Estimates, from a fitted model

Columns: ML-estimated Vickers hardness [GPa]; ML-estimated melting temperature [K]; ML-estimated highest optical mode frequency [cm⁻¹]
Zn11Bi2: 1.9 580 226
Y8Sc2O15: 9 2600 628
Co0.2Fe1.81Mn0.03Mo2.98O8: 6.3 1500 793
La₀.₉Sc₀.₁Ho₂NbO₇: 8 2300 848
CuAgHgSnS4: 1.7 1100 347
FeHg₅O₆: 2.2 940 648
Tb2Ni6B: 6.4 1600 494
Yb₄SiC₄: 7.3 1800 886